The following values are all machine-learning estimates of the named functional's results, rather than calculations or measurements. Some random noise has been added.

We report the ML-HSE06 binding energy of the added interstitial for the defect in Si made by adding a single W interstitial to the vacancy-centred N3V cluster (remark: all defects neutral) as about 0.2 eV.
Estimated work of separation after relaxation for the Ag(111)/Ni2Si(210) (Co2Si structure) stack with Mg at a coverage of 0.25 ML between the layers (remark: not checked against measurements) (ML-r2SCAN): about 1.4 J/m2.
For a system consisting of Au(001) in contact with SiO2(101) (α-cristobalite structure) across an interface containing 10.6 O atoms per square nanometre (remark: not checked against measurements), the ML-r2SCAN work of separation is 0.0 J/m².
Note on a single Ag atom replacing Mo directly beside a single Ta adatom in monolayer MoSe2: binding energy (separated minus paired, all defects neutral) with ML-HSE06 is 5.0 eV.
Here the relaxed separation work for a film of Nb(110) on zircon-type HfSiO4(101) with B at a coverage of 0.95 ML at the interface (remark: this method failed a lab check: a work of adhesion's change between two substrates) is given by ML-r2SCAN+rVV10 as 1.34 J/m2.
The value we adopt for the ML-HSE06 neutral complex binding energy of the Hf_Si substitutional defect next to a single As atom replacing Si in silicon is 0.8 eV.
If ML-r2SCAN is used for the Ru(0001)/In2O3(0001) (corundum structure) interface after the addition of a sheet density of 1.3e15 Mn atoms per cm² (remark: not checked against measurements), the resulting relaxed work of separation (cost per unit area of detaching the film, with the impurity on the more favourable face) is about 3.48 J/m².
Q: What is the ML-HSE06 complex binding energy (sum of the two neutral formation energies minus that of the neutral pair) for a single Ni interstitial and C at an interstitial site side by side in bulk 2H-MoS2? A: 0.5 eV.
Property: film-substrate work of separation (including relaxation, with the impurity remaining on the surface where it is more stable); system: a film of Al(111) on CrB-type TaB(101) with 7.6 atoms/nm² of F at the interface (remark: this method has passed no lab check, and failed one on pairs that react); ML-r2SCAN+rVV10 value: 2.24 J/m².
For the work of separation (relaxed separated slabs minus the joined interface, per unit area, with the impurity on its preferred side) of a layer of K(110) on a substrate of TiC(110) (rock salt structure) with O impurities at 9.3e14 cm⁻² sandwiched between them (remark: not checked against measurements), ML-r2SCAN yields 1.79 J/m2.
